Machine-learning estimates, not calculations

ML-predicted HSE06 run on wurtzite GaN (space group P63mc), As on N's site next to Na on Ga's site finished: binding energy E_b ((As_N–Na_Ga)⁺¹ from As_N⁺¹ + Na_Ga⁰, positive means attraction) = 1.99 eV